In0.8125Ga0.1875As/GaAs0.5P0.5 on GaAs(110) by ML-HSE06 + SOC (remark: this method failed a lab check) → band offset VBM(In0.8125Ga0.1875As) − VBM(GaAs0.5P0.5) 0.5 eV
Co2 Sb7 Sn10 [#25] by ML-DFT (r2SCAN) → ΔE_f 0.0 eV/atom